Surrogate-model predictions

Fm-3m Ir2P(100) on I4/mcm Ta2B(001)
functional: estimated r2SCAN+rVV10
ideal work of separation (W_sep): 7.1 J m-2

cubic Y₂C₃ (110) on top of tetragonal AgInS₂ (110)
functional: estimated r2SCAN+rVV10
remark: this method failed a lab check: work of separation
ideal work of separation (W_sep): 2 J m-2

Au (111) deposited on Ti-ended Ti₅Si₃ (10−11)
functional: estimated r2SCAN+rVV10
remark: this method has passed no lab check, and failed one on pairs that react
separation work: 3.2 J m-2

P-3m1 Mg3Sb2(0001) on F-43m AlP(100)
functional: estimated r2SCAN+rVV10
ideal work of separation (W_sep): 1.4 J m-2